{"compound": "Fm-3m SrS(100) deposited on P4_2/nmc ZrO2(001)", "method": "ML-r2SCAN+rVV10 with HSE06 band edges", "ΔE_v (SrS relative to ZrO2) [eV]": 2.82}
{"compound": "amorphous Al2O3-SiO2-SrO (34.2 mol% Al2O3 and 21.5 mol% SrO, balance SiO2)", "method": "ML-r2SCAN", "remark": "a learned potential made the glass", "predicted E_g including tail states [eV]": 4.31}
{"compound": "Al4CO4", "space_group": "Cmc21", "system": "F on O's site, in the growth that favours it most", "method": "ML-r2SCAN with HSE06 band edges", "remark": "further charges may be stable", "energy of defect formation with the Fermi level at the gap centre [eV]": 0.33}
{"compound": "Na2O5Si2", "space_group": "No. 15", "system": "T = 300 K", "method": "ML-r2SCAN", "lattice thermal conductivity κ_l in the absence of isotopic disorder [W m-1 K-1]": 3.5}
{"compound": "Hf2AuZn3", "space_group": "Fmmm", "method": "ML-r2SCAN", "bare plasma frequency ω_pl [eV]": 4.36}
{"compound": "UN2", "space_group": "Fm-3m", "method": "ML-r2SCAN+rVV10", "ΔE_f [eV per atom]": -1.56}
{"compound": "Al(001) on top of LiTaO3(10−10)", "method": "ML-r2SCAN+rVV10", "remark": "this method failed a lab check", "ideal work of separation [J/m²]": 1.02}
{"compound": "SnP3/ZnS(001)", "method": "ML-r2SCAN", "specific interface energy γ_i [J/m²]": 0.75}
{"compound": "NiSi2/ZnO(000-1)", "method": "ML-r2SCAN with HSE06 band edges", "remark": "this method failed a lab check", "electron barrier height [eV]": -0.07}
{"compound": "Hf3IrMn2", "space_group": "No. 123", "method": "ML-r2SCAN", "modulus of rigidity (G) [GPa]": 87}
{"compound": "P6_3/mmc Zr2InN(0001) on a R-3m NaRhO2(0001) substrate", "method": "ML-r2SCAN+rVV10", "remark": "this method failed a lab check", "ideal work of separation [J/m²]": 0.77}
{"compound": "Be9Hg2MgSe12", "space_group": "No. 173", "system": "diffusion of interstitial Hg, ion charge: 2, path: the easiest", "method": "ML-r2SCAN on a learned potential's paths", "migration energy barrier [eV]": 0.42}